Machine-learning estimates for known or invented materials:

When LiInSiO4 (P1) is calculated with ML-DFT-r2SCAN, the ε_elec from r2SCAN is 2.99.

When Mg(0001) on MgCO3(10−14) (calcite structure) is calculated with ML-r²SCAN+rVV10 with HSE06 band edges, the barrier height Φ_Bn is 1.79 eV.

When CdInNiSOF13 (I-4c2) is calculated with ML-r²SCAN+rVV10, without spin-orbit coupling, over all directions, the conduction-band effective mass is 8.1 m₀.

When trigonal SmIn₃O₆ (P-3m1) is calculated with ML-DFT-HSE06, the electronic dielectric constant is 4.08.

We ran ML-DFT (LDA) on tetragonal GaSnAsO₆ (P4₂nm) and found that its formation energy from the elements is -1.79 eV atom⁻¹.

When tetragonal ScPt₆In (P4/mmm) is calculated with ML-DFT-r2SCAN, the predicted band gap is 0.00 eV.

We ran ML-DFT-r2SCAN on orthorhombic La₃Y₂Sn (Cmmm) and found that its shear modulus is 21.9 GPa.

We ran ML-DFT-HSE06 on monoclinic BiZnI (P2₁/m) and found that its predicted band gap is 1.25 eV.

When tetragonal SrMg₁₀AlZn (P4/mmm) is calculated with ML-DFT-r2SCAN, the compression modulus is 38.7 GPa.

When hexagonal CsAs₄O₆At (P6/mmm) is calculated with ML-r²SCAN+rVV10, the conduction-band effective mass is 0.44 m₀.

When amorphous Si–B–Sn–O–N (37.7 at.% Si, 2.1 at.% B, 2.1 at.% Sn, 8.7 at.% O and 49.4 at.% N) is calculated with ML-DFT-r2SCAN (remark: a learned potential made the glass), the static dielectric constant is 8.5.

When a film of PtSn₂ on 3C-SiC(110) is calculated with ML-DFT-r2SCAN, the interface energy per unit area is 2.01 J m-2.

When triclinic Pd₂O₃(SO₃) (P-1) is calculated with ML-r²SCAN+rVV10, the predicted band gap is 0.52 eV.

When orthorhombic LiSi₂N₃ (Cmc2₁) is calculated with ML-r²SCAN+rVV10, the formation energy from the elements is -1.38 eV atom⁻¹.

We ran an ML model of the study of a defect (r²SCAN+rVV10, against HSE06's band edges) on Pt incorporated on the C sublattice in monoclinic C₆O₂F₄ (P2₁/c) (remark: further charges may be stable) and found that its defect formation energy E_f (E_F at midgap, most favorable chemical potentials) is 2.96 eV.

We ran ML-DFT-r2SCAN on a largely disordered AlMg/Al₂O₃ stack, with 4.5 interfacial O atoms per nm² (remark: a learned potential made the glass) and found that its unrelaxed W_sep is 2.85 J m-2.